Within ML-r2SCAN with HSE06 band edges, ZrW2 on α-Ga2O3(0001) (remark: this method failed a lab check) is found to have an electron barrier of 0.2 eV.

Within ML-r2SCAN with HSE06 band edges, iridium ditelluride on aluminum nitride (000-1) (remark: this method failed a lab check) is found to have an electron barrier of 3.6 eV.

YCu5 on aluminum phosphide (001) was studied in ML-r2SCAN with HSE06 band edges (remark: this method failed a lab check), where its electron barrier equals 0.4 eV.

Nb3Te4 on silicon(111) was studied in ML-r2SCAN with HSE06 band edges (remark: this method failed a lab check), where its electron barrier equals 0.4 eV.

Within ML-r2SCAN with HSE06 band edges, nickel monoboride on c-BN(001) (remark: this method failed a lab check) is found to have an electron barrier of 3.2 eV.

europium disilicide on silicon(110), with segregated Cl was studied in ML-r2SCAN with HSE06 band edges (remark: this method failed a lab check), where its electron barrier equals 0.6 eV.

tungsten carbide on zinc selenide (110) was studied in ML-r2SCAN with HSE06 band edges (remark: this method failed a lab check), where its electron barrier equals 0.7 eV.

ditantalum silicide on diamond(110) was studied in ML-r2SCAN with HSE06 band edges (remark: this method failed a lab check), where its electron barrier equals 4.4 eV.

Within ML-r2SCAN with HSE06 band edges, Mg2Y on InGaP2(001) (remark: this method failed a lab check) is found to have an electron barrier of 0.5 eV.

RhPb2 on c-BN(110) was studied in ML-r2SCAN with HSE06 band edges (remark: this method failed a lab check), where its electron barrier equals 2.2 eV.

TiAl2 on zinc sulfide (001) was studied in ML-r2SCAN with HSE06 band edges (remark: this method failed a lab check), where its electron barrier equals 1.0 eV.

Within ML-r2SCAN with HSE06 band edges, VPt3 on α-Ga2O3(0001) (remark: this method failed a lab check) is found to have an electron barrier of 1.0 eV.

NbCrN on SiGe(110) was studied in ML-r2SCAN with HSE06 band edges (remark: this method failed a lab check), where its electron barrier equals 0.7 eV.

Within ML-r2SCAN with HSE06 band edges, niobium carbide on Ga2AsP(001) (remark: this method failed a lab check) is found to have an electron barrier of 0.9 eV.

TiIr on Si(001), with segregated Ga was studied in ML-r2SCAN with HSE06 band edges (remark: this method failed a lab check), where its electron barrier equals 0.5 eV.

Within ML-r2SCAN with HSE06 band edges, ErAu2 on beryllium telluride (001) (remark: this method failed a lab check; 4f levels left out) is found to have an electron barrier of 1.5 eV.

Within ML-r2SCAN with HSE06 band edges, Zr3Ga2 on germanium(001) (remark: this method failed a lab check) is found to have an electron barrier of 0.5 eV.

Au5Sn on c-BN(110) was studied in ML-r2SCAN with HSE06 band edges (remark: this method failed a lab check), where its electron barrier equals 2.3 eV.

Within ML-r2SCAN with HSE06 band edges, ZrCo2 on aluminum nitride (000-1) (remark: this method failed a lab check) is found to have an electron barrier of 1.9 eV.

Within ML-r2SCAN with HSE06 band edges, CuAl on α-Ga2O3(0001) (remark: this method failed a lab check) is found to have an electron barrier of -0.1 eV.

Within ML-r2SCAN with HSE06 band edges, NbB on diamond(111) (remark: this method failed a lab check) is found to have an electron barrier of 4.3 eV.

La on β-Ga2O3(010) was studied in ML-r2SCAN with HSE06 band edges (remark: this method failed a lab check), where its electron barrier equals 0.0 eV.

Within ML-r2SCAN with HSE06 band edges, VNi2Ga on GaN(10-10) (remark: this method failed a lab check) is found to have an electron barrier of 0.9 eV.

Within ML-r2SCAN with HSE06 band edges, IrSn2 on silicon(111), with segregated Au (remark: this method failed a lab check) is found to have an electron barrier of 0.7 eV.